ML estimates for materials that may not exist

| Crystal | Theory | Remark | Work of separation [J/m²] |
|---|---|---|---|
| tetragonal Pt3Ge(101)/cubic PaIr3(111) interface | ML-r2SCAN+rVV10 | this method failed a lab check | 4.19 |
| cubic MgCu2(110)/monoclinic LaTaO4(001) interface | ML-r2SCAN+rVV10 | this method failed a lab check | 1.36 |
| cubic CaF2(110)/cubic FeNi3(100) interface | ML-r2SCAN+rVV10 | this method failed a lab check | 0.97 |
| trigonal PtSe2(0001)/rhombohedral CuRhO2(11-20) interface | ML-r2SCAN+rVV10 | this method failed a lab check | 0.88 |
| monoclinic CoGe(100)/cubic NaBr(100) interface | ML-r2SCAN+rVV10 | this method failed a lab check | 0.43 |
| monoclinic Ba3As14(010)/cubic TaN(100) interface | ML-r2SCAN+rVV10 | this method failed a lab check | 1.11 |
| tetragonal HgI2(001)/hexagonal SrIn2P2(0001) interface | ML-r2SCAN+rVV10 | this method failed a lab check | 0.82 |
| cubic RuAl(110)/hexagonal AlN(10-10) interface, lattice match 2 | ML-r2SCAN+rVV10 | this method failed a lab check | 2.46 |
| cubic Ar(110)/cubic ZrO2(111) interface | ML-r2SCAN+rVV10 | this method failed a lab check | 0.14 |
| TiO2(110) [P42/mnm]/tetragonal CuGaSe2(101) interface | ML-r2SCAN+rVV10 | this method failed a lab check | 0.49 |
| cubic Pd(110)/rhombohedral MoS2(0001) interface | ML-r2SCAN+rVV10 | this method failed a lab check | 1.51 |
| hexagonal Co(10-10)/cubic Ge(100) interface | ML-r2SCAN+rVV10 | this method failed a lab check | 2.88 |